Neural-network predictions for materials that may not exist:

With ML-r2SCAN+rVV10, we obtain for the (20-1) face of Sn5S6 in C2/m a surface energy per unit area of 0.3 J/m^2.
With ML-r2SCAN+rVV10, we obtain for the (11-1) face of La4IrTe3 in P2/c a workfunction of 3.2 eV.
Calculations on Zn vacancy in ZnBeTe2 in Pmn21 (in the growth that favours it most) with ML-r2SCAN+rVV10 with HSE06 band edges (remark: further charges may be stable) yield a defect formation energy at mid-gap of -0.3 eV.
With ML-r2SCAN, we obtain for CsLa6Al7P11 in P-6m2 an estimated energy band gap of 0.0 eV.
Calculations on Ba8O7(O2) in R-3m (evaluated at temperature T = 300 K) with ML-r2SCAN yield a lattice thermal conductivity without isotope scattering of 1.4 W m⁻¹ K⁻¹.
With ML-r2SCAN, we obtain for TiCo4P2 in P42/mnm an enthalpy of formation of -0.6 eV/atom.
Calculations on CaCo2SiO in P-4m2 with ML-r2SCAN yield an incompressibility of 120 GPa.
Calculations on Mg2Al in P-62m with ML-r2SCAN (remark: without LO-TO splitting) yield a maximum zone-center phonon frequency (no LO-TO splitting) of 321 cm^-1.
With ML-r2SCAN on a learned potential's paths, we obtain for germanium hopping between interstitial positions in Ti2Ga5Ge in P4/nmm (path: the easiest) an activation energy for migration of 0.4 eV.
Calculations on Cu alloyed with Fe (T = 750 K) with ML-r2SCAN yield a GB segregation free energy of -0.1 eV.
Calculations on non-crystalline (K2O)0.582(SiO2)0.213(GeO2)0.148(Y2O3)0.057 with ML-r2SCAN (remark: a learned potential made the glass) yield an ε(0) of 9.
Calculations on Sc2Pt in contact with indium phosphide (001) with ML-r2SCAN with HSE06 band edges (remark: this method failed a lab check) yield a Φ_Bn of 0.1 eV.
Calculations on NbAl6Cu4Ru in Cmcm with ML-r2SCAN yield an enthalpy of formation of -0.4 eV/atom.
With ML-r2SCAN, we obtain for Cu2(SeO3)F2 in Pnma an ε_s of 8.
With ML-r2SCAN, we obtain for ZrNi3 on GaN(10-10) an interface energy per unit area of 1.1 J/m^2.
Calculations on the (001) face of chromium monoboride (CrB) in Pnma with ML-r2SCAN yield a workfunction of 4.4 eV.
Calculations on As3Se2 in C2/m with ML-r2SCAN+rVV10 yield a shear modulus of elasticity of 15 GPa.
Calculations on the gallium antimonide/In0.0625Al0.9375Sb heterojunction on a (110) InSb substrate with ML-HSE06 + spin-orbit coupling (remark: this method failed a lab check) yield a CBO (In0.0625Al0.9375Sb − GaSb) of 0.9 eV.
Calculations on the (312) face of Ti4InGeOs8Au2 in P4/mmm with ML-r2SCAN yield a surface energy per unit area of 2.4 J/m^2.
With ML-r2SCAN, we obtain for non-crystalline GaSrOxNy (Ga:Sr = 79:21, O:N = 65:35) (remark: a learned potential made the glass) an E_form of -1.8 eV/atom.
With ML-r2SCAN+rVV10 with HSE06 band edges, we obtain for germanium selenide (100) with a PdCoO2 (0001) overlayer, coincidence cell 2 (remark: this method failed a lab check) a Φ_Bn of 0.3 eV.
With ML-r2SCAN, we obtain for NiSeO3·2H2O in P21/c an incompressibility of 50 GPa.
Calculations on Ti4GaB2P in P-6m2 with ML-r2SCAN yield an estimated energy band gap of 0.0 eV.
Calculations on the barium zirconate/Sr0.5Pb0.5HfO3 heterojunction on a (001) LaInO3 substrate with an ML model of a dielectric-dependent hybrid + spin-orbit coupling (remark: this method failed a lab check) yield a VBO (BaZrO3 − Sr0.5Pb0.5HfO3) of -1.1 eV.